# Machine-learning estimates for known or invented materials

When hexagonal Ta<sub>2</sub>N (P-31m) is calculated with ML-r2SCAN+rVV10, the Young modulus is 423 GPa.